Estimates, from a fitted model

Table. ML-estimated band gap [eV].
ordered BeGe0.5Si0.5P2 is 1.8
PbAgSe3 is 0.64
Y0.18Ga0.82N (P63mc) is 3.2
Sr3Sb2S8 is 2.1
Tl2PbF4 is 4.1
CdCo2SiO4 is 2.6
Mg0.2Ca0.8O (P63mc) is 6.5
Gd2Ga4Ir2O13 is 1.7
FeAsSe3S is 1.1
Br0.85Cl0.15 (Cmce) is 2.0
EuAl2Te4 is 1.9
BaLi2Ge0.8Si0.2Se4 (I-42m) is 2.5
BrO4Tl (Pnma) is 4.0
Ba3Ag2(PbS4)2 is 1.5
CaO3Pb is 2.3
HgGa0.2In1.8Te4 is 1.0